Estimates for ideal, clean interfaces

At the surrogate r2SCAN+rVV10 level, hcp lutetium(0001)/cuprite cuprous oxide (110) (remark: this method failed a lab check: work of separation) shows an ideal work of separation (W_sep) of 3.35 J m⁻².
At the surrogate r2SCAN+rVV10 level, zircon-type terbium vanadate (100)/hexagonal CaAgAs(0001) shows an ideal work of separation (W_sep) of 1.1 J m⁻².
At the surrogate r2SCAN+rVV10 level, hexagonal Zr5Si3(0001)/tetragonal yttrium tetraboride (100) shows an ideal work of separation (W_sep) of 3.89 J m⁻².
According to surrogate r2SCAN+rVV10, C15 LuIr2(111)/trigonal MgAl2C2(0001) (remark: this method failed a lab check: work of separation) has an ideal work of separation (W_sep) of 2.73 J m⁻².
At the surrogate r2SCAN+rVV10 level, orthorhombic chromium monoboride (111)/cubic cobalt disilicide (111) shows an ideal work of separation (W_sep) of 3.34 J m⁻².
According to surrogate r2SCAN+rVV10, I4/mmm Ca4Bi2O(001) on P3121 GeO2(10-11) has an ideal work of separation (W_sep) of 1.33 J m⁻².
At the surrogate r2SCAN+rVV10 level, bcc radium(110)/CsCl-type TbZn(110) shows an ideal work of separation (W_sep) of 1.38 J m⁻².
At the surrogate r2SCAN+rVV10 level, fcc nickel(100)/tetragonal NbPd3(101) shows an ideal work of separation (W_sep) of 5.05 J m⁻².
At the surrogate r2SCAN+rVV10 level, cubic yttrium phosphide (100)/cubic ruthenium monosilicide (110) (remark: this method failed a lab check: work of separation) shows an ideal work of separation (W_sep) of 1.77 J m⁻².
According to surrogate r2SCAN+rVV10, L12 VRh3(100)/rhombohedral NaInSe2(10-11) (remark: this method failed a lab check: work of separation) has an ideal work of separation (W_sep) of 2.36 J m⁻².
At the surrogate r2SCAN+rVV10 level, Pnma Co2Si(100) on Pm-3m Ni3Si(110) shows an ideal work of separation (W_sep) of 5.42 J m⁻².
According to surrogate r2SCAN+rVV10, Cmcm SnSe(010) on P-3m1 CaMg2As2(10-11) has an ideal work of separation (W_sep) of 0.56 J m⁻².